Pm3Sb5O12 (I-43m) was studied in ML-r2SCAN, where its refractive index equals 2.14.
Within ML-HSE06, of the electrons alone, at long wavelengths, paraelectric hexagonal YGaO3 is found to have a refractive index of 1.92.
Within ML-HSE06, W2TiTe2Se4 (P-6m2) is found to have a refractive index of 3.67.
AlZrNbO6 (P42nm) was studied in ML-HSE06, where its refractive index equals 2.13.
CaFeO(AsO4) (C2/c) was studied in ML-r2SCAN and r2SCAN+rVV10, where its refractive index equals 2.05.
Within ML-r2SCANh, of the electrons alone, at long wavelengths, Ca7W4O19 (C2/m) is found to have a refractive index of 2.05.
Ag3BSe3 (R-3c) was studied in ML-HSE06, where its refractive index equals 2.59.
Within ML-HSE06, SrZn2As2 (P-3m1) is found to have a refractive index of 3.19.
SrLu2O4 (strontium lutetium oxide) (Fd-3m) was studied in ML-HSE06, where its refractive index equals 1.84.
Sr4Al2O11 (Pnnm) was studied in ML-r2SCAN, where its refractive index equals 1.75.
Within ML-r2SCAN+U and HSE06, Ni3Fe4(SbO4)6 (P-1) is found to have a refractive index of 2.11.
KNa2P3O9 (P-1) was studied in ML-HSE06, where its refractive index equals 1.491.
Ag2CaO4 (I41/a) was studied in ML-r2SCAN, where its refractive index equals 2.73.
Within ML-r2SCANh, of the electrons alone, at long wavelengths, K21Li7Sb4O24 (P-1) is found to have a refractive index of 1.646.
Within ML-r2SCANh, of the electrons alone, at long wavelengths, ErTlO3 (C2/c) is found to have a refractive index of 2.14.
MgIn8Cu3O16 (I41/amd) was studied in ML-HSE06, on the structure from r2SCAN+U, of the electrons alone, at long wavelengths, where its refractive index equals 2.00.